Rough figures, taken from calculations and perturbed at random.

Modelling the point defect N_{O} in rhombohedral LAO with approximate HSE06, one finds that the transition level ε(0/3+) measured down from the CBM is 4.33 eV.
Entry for the (Ga_{Al}–Mg_{Al}) defect complex in alpha-aluminum oxide: approximate HSE06 transition level ε(+/2+) measured down from the CBM = about 7.83 eV.
Density functional theory with approximate HSE06 puts the transition level ε(-/+) measured down from the CBM for the (Ca_{Zr}–Nb_{Zr}) defect complex in m-zirconium dioxide (remark: the host may rearrange around Ca_Zr–Nb_Zr(+1)) at 4.11 eV.
Approximate HSE06 | the (C_{O}–Ga_{Hf}) defect complex in HZO (HfZrO4) (Pc, #7, ordered arrangement of the alloy atoms) (remark: the host may rearrange around C_O–Ga_Hf(+5); C_O–Ga_Hf(+5) may not be converged) | transition level ε(3+/5+) measured down from the CBM | about 2.99 eV
For the (C_{Ge}–V_{Ge}) defect complex in germanium-I, approximate HSE06 gives the transition level ε(2-/-) measured down from the CBM as -0.1 eV.
The approximate HSE06 transition level ε(0/+) measured down from the CBM for the (Hf_{Si}–O_{i}) defect complex in low quartz (silicon dioxide) (remark: Hf_Si–O_i(+1) is lower with its parts further apart) is about 6.56 eV.
The approximate HSE06 number for the transition level ε(0/+) measured down from the CBM of the (P_{Si}–Sb_{Si}) defect complex in diamond cubic silicon (Fd-3m, #227) is about 0.06 eV.
For the transition level ε(3-/-) measured down from the CBM for Sc on Al's site next to interstitial N in wurtzite AlN (P63mc), the approximate HSE06 value is 0.56 eV.
The transition level ε(3-/-) measured down from the CBM for the (B_{Be}–V_{O}) defect complex in α-beryllia (remark: B_Be–v_O(-3) can rearrange into a lower defect; B_Be–v_O can rearrange into a lower defect), according to approximate HSE06, is about 1.35 eV.
Entry for the point defect N_{O} in theta-aluminum oxide: approximate HSE06 transition level ε(2+/3+) measured down from the CBM = 5.90 eV.
Approximate PBE0 predicts the transition level ε(2-/-) measured down from the CBM for the (O_{N}–Si_{Al}) defect complex in wurtzite aluminum nitride (P63mc, #186) (remark: at or just beyond a band edge in HSE06) to be about 0.6 eV.
The approximate PBE0 value of the transition level ε(0/2+) measured down from the CBM for interstitial H next to interstitial H in InGaZnO4 (P2/m, an ordered alloy) (remark: at or just beyond a band edge in HSE06) is -0.17 eV.
If approximate HSE06 is used for C on Al's site next to N on O's site in α-Al2O3 (R-3c) (remark: C_Al–N_O(+4) has rearranged away from the named sites), the resulting transition level ε(0/4+) measured down from the CBM is 6.5 eV.
With exchange and correlation described by approximate HSE06, the transition level ε(0/+) measured down from the CBM for P on Si's site next to interstitial C in diamond cubic Si (Fd-3m) is about 0.69 eV.
Here the transition level ε(2+/3+) measured down from the CBM for the (Ba_{Hf}–W_{Hf}) defect complex in m-hafnia (remark: the host may rearrange around Ba_Hf–W_Hf(+2); the host may rearrange around Ba_Hf–W_Hf(+3)) is given by approximate HSE06 as 5.19 eV.
Note on the (B_{Si}–N_{O}) defect complex in alpha-quartz silicon dioxide (P3221, #154): transition level ε(2-/-) measured down from the CBM with approximate HSE06 is 2.4 eV.
